Machine-learning estimates, not calculations

| formula | theory | remark | interface separation energy [J/m²] |
|---|---|---|---|
| Cmcm ZrGe2(010) on Pm-3m PbTiO3(100) | estimated r²SCAN+rVV10 | this method failed a lab check: work of separation | 2.57 |
| cubic NaBr(110) with a cubic C(110) overlayer | estimated r²SCAN+rVV10 | - | 0.4 |
| cubic SrCl2(111) with a hexagonal YCu5(0001) overlayer | estimated r²SCAN+rVV10 | this method failed a lab check: work of separation | 0.78 |
| tetragonal AlGaAs2(100) [zincblende (110)] with an orthorhombic SrTa2O6(100) overlayer | estimated r²SCAN+rVV10 | - | 1.45 |
| I4/mcm Ta2Ni(211) on R-3m B6As(10-11) | estimated r²SCAN+rVV10 | this method failed a lab check: work of separation | 4.17 |
| orthorhombic Cs2P3(001) with a cubic Pb(110) overlayer | estimated r²SCAN+rVV10 | this method failed a lab check: work of separation | 0.28 |
| monoclinic GdTaO4(11-1) with a monoclinic ScNbO4(11-1) overlayer | estimated r²SCAN+rVV10 | - | 2.16 |
| tetragonal LaOF(100) with a cubic ZnFe2O4(110) overlayer | estimated r²SCAN+rVV10 | - | 1.37 |
| cubic Ti3InN(100) with a cubic Pb(111) overlayer | estimated r²SCAN+rVV10 | - | 1.91 |
| tetragonal RuO2(110) with a W(110) (Im-3m) overlayer | estimated r²SCAN+rVV10 | - | 4.09 |
| cubic NiO(100) with a hexagonal Pt2B(0001) overlayer | estimated r²SCAN+rVV10 | this method failed a lab check: work of separation | 1.46 |
| Pm-3m YZn(110) on Fd-3m YNi2(111) | estimated r²SCAN+rVV10 | - | 2.65 |